Estimated by a model fitted to DFT

{"formula": "HoTe(100) on a Ru(0001) substrate", "xc": "ML-r2SCAN+rVV10", "work of separation [J/m²]": 2.5}
{"formula": "Cu3Al(021) on a WN(10-10) substrate", "xc": "ML-r2SCAN+rVV10", "work of separation [J/m²]": 1.6}
{"formula": "Rh(001) on IrSi(011) (MnP structure)", "xc": "ML-r2SCAN+rVV10", "remark": "this method has passed no lab check, and failed one on pairs that react", "work of separation [J/m²]": 4.2}
{"formula": "P-3m1 Ti2O(01-11) on F-43m AlSb(110)", "xc": "ML-r2SCAN+rVV10", "remark": "this method failed a lab check: work of separation", "work of separation [J/m²]": 1.6}
{"formula": "MoP(10-10) on a HoHg(111) substrate", "xc": "ML-r2SCAN+rVV10", "work of separation [J/m²]": 2.7}
{"formula": "IrO2(110) on a SiC(110) (F-43m) substrate", "xc": "ML-r2SCAN+rVV10", "remark": "this method failed a lab check: work of separation", "work of separation [J/m²]": 3.6}
{"formula": "TaRu(110) on an In4Te3(010) substrate", "xc": "ML-r2SCAN+rVV10", "remark": "this method failed a lab check: work of separation", "work of separation [J/m²]": 1.9}
{"formula": "Ga(010) bonded to Ta2B(101) (CuAl2 structure)", "xc": "ML-r2SCAN+rVV10", "remark": "this method has passed no lab check, and failed one on pairs that react", "work of separation [J/m²]": 3.8}
{"formula": "SrS2(001) on a ZnGa2O4(100) substrate", "xc": "ML-r2SCAN+rVV10", "work of separation [J/m²]": 2}
{"formula": "Ta(110) on an Er(10-11) substrate", "xc": "ML-r2SCAN+rVV10", "work of separation [J/m²]": 3.2}
{"formula": "Nb3Sn(111) on a hexagonal BN(0001) substrate", "xc": "ML-r2SCAN+rVV10", "remark": "this method failed a lab check: work of separation", "work of separation [J/m²]": 0.6}
{"formula": "P6/mmm NbAu2(10-10) on C2/m MnPS3(001)", "xc": "ML-r2SCAN+rVV10", "remark": "this method failed a lab check: work of separation", "work of separation [J/m²]": 2}
{"formula": "hexagonal Si3N4(10-10) on a CdO(100) substrate", "xc": "ML-r2SCAN+rVV10", "work of separation [J/m²]": 2.1}
{"formula": "RuB2(110) on a ZrSi2(010) substrate", "xc": "ML-r2SCAN+rVV10", "work of separation [J/m²]": 3.5}
{"formula": "CuAl2(110) on a SrAg5(11-21) substrate", "xc": "ML-r2SCAN+rVV10", "work of separation [J/m²]": 1.9}
{"formula": "As2Te3(001) on a V2MoO8(010) substrate", "xc": "ML-r2SCAN+rVV10", "work of separation [J/m²]": 0.6}
{"formula": "tetragonal MoO2(101) on a Zr3GeO8(101) substrate", "xc": "ML-r2SCAN+rVV10", "remark": "this method failed a lab check: work of separation", "work of separation [J/m²]": 2.3}
{"formula": "Pt(111) on MoN(0001) (δ-MoN structure)", "xc": "ML-r2SCAN+rVV10", "remark": "this method has passed no lab check, and failed one on pairs that react", "work of separation [J/m²]": 2.8}
{"formula": "PtP2(100) on a CoO(100) substrate", "xc": "ML-r2SCAN+rVV10", "work of separation [J/m²]": 1}
{"formula": "Li(100) on a Ca3Ti2O7(100) substrate", "xc": "ML-r2SCAN+rVV10", "remark": "this method failed a lab check: work of separation", "work of separation [J/m²]": 1}
{"formula": "Fd-3m NdMg2(111) on P63/mmc Dy(0001)", "xc": "ML-r2SCAN+rVV10", "work of separation [J/m²]": 2.1}
{"formula": "I4/mcm Ta2Ni(110) on P63/mmc V2AlC(0001)", "xc": "ML-r2SCAN+rVV10", "work of separation [J/m²]": 5.7}
{"formula": "NdZn(110) on a LuIr2(110) substrate", "xc": "ML-r2SCAN+rVV10", "work of separation [J/m²]": 3.7}
{"formula": "trigonal Si3N4(10-10) on an AlGaAs2(100) [zincblende (110)] substrate", "xc": "ML-r2SCAN+rVV10", "work of separation [J/m²]": 2.2}